Within ML-HSE06, tetragonal MoSrO4 (I4_1/a) is found to have an electronic contribution to the dielectric constant of 3.37. triclinic Al3Sr2O6F (P-1) was studied in ML-HSE06, where its electronic contribution to the dielectric constant equals 2.59. monoclinic ordered BSe0.9375S0.0625 (Cm) was studied in ML-HSE06, where its electronic contribution to the dielectric constant equals 6.50. monoclinic Cd3SeS2 (Cc) was studied in ML-r²SCAN, where its r2SCAN electronic dielectric constant equals 5.86. tetragonal GaAl2As3 (I-4m2) was studied in ML-HSE06, where its electronic contribution to the dielectric constant equals 8.9. Within ML-HSE06, orthorhombic FeFr2F5 (Pnma) is found to have an electronic contribution to the dielectric constant of 2.42. monoclinic CuGdS2 (P2_1/c) was studied in ML-HSE06, where its electronic contribution to the dielectric constant equals 7.64. Within ML-r²SCAN, orthorhombic InZn2Ba2PO8 (Pnma) is found to have a r2SCAN electronic dielectric constant of 3.45.